ML-r2SCAN+rVV10 predicts that Cs2RbSbBr6 (space group P21/c, #14) has a bandgap calculated with spin–orbit coupling (SOC) of 2.99 eV.
ML-r²SCAN predicts that CeRhSi2 (space group Cmcm) has a μ_0M_s of 0.010 T.
ML-r2SCAN+rVV10 predicts that NaInGa2Br8 (space group P-3, #147) has a m_h* (ab plane) of 4.3 m₀.
ML-r²SCAN gives K6CaO4 (space group P4bm, #100) a refractive index (RI) of 1.68.
ML-r²SCAN predicts that KLiTiS3 (space group C2/c, #15) has a vibrational Helmholtz energy A_vib at 200 K of 20.0 meV per atom.
ML-r²SCAN gives KNa4NbO5 (space group P-1, #2) a modulus of elasticity in tension of 76 GPa.
ML-r2SCAN+U predicts that Al11AsMo12O48 (space group Cmmm) has a largest atomic magnetic moment of 0.55 μB.
ML-r²SCAN predicts that SrLaZnTl (space group F-43m, #216) has an interband ε_2 at 5 eV of 5.03.
ML-r2SCAN+rVV10 shifted to the HSE06 gap predicts that Np2UH3Br3F3 (space group Cmc21, #36) has a Δn(589 nm) of 0.168.
ML-r²SCAN gives Mg3VRh4 (space group Pmmm, #47) a T_D of 416 K.
ML-r²SCAN predicts that Cs2BaV4O12 (space group P4/nbm, #125) has a mass-specific isochoric heat capacity at 298 K of 0.454 kJ/(kg K).
ML-r²SCAN gives SrNi2P2 (space group I4/mmm) an absorptive part ε_2 of the interband dielectric function averaged from 800 to 2500 nm of 17.7.